These calculated values have been blurred a little, so none is exact

HfZrO4 [Pc], C occupying one O site as a nearest neighbour of one Sr atom in place of a host Hf atom, an ordered alloy | approximate HSE06 (remark: the host may rearrange around C_O–Sr_Hf(+2)) | transition level above valence band (+2/0): 3.15 eV
cassiterite (SnO2), Zn substituting for Sn next to the N_O substitutional defect | approximate HSE06 (remark: N_O–Zn_Sn(+5) may not be converged) | +5/+3 thermodynamic level (from VBM): 0.01 eV
wurtzite GaN [P63mc], missing gallium atom beside substitutional boron on the gallium sublattice | approximate HSE06 (remark: B_Ga–v_Ga can rearrange into a lower defect) | transition level above valence band (-2/-3): 1.93 eV
wurtzite AlN, vacancy of Al next to a vacancy of N | approximate HSE06 | energy of the +3/+2 transition above the valence band top: 0.29 eV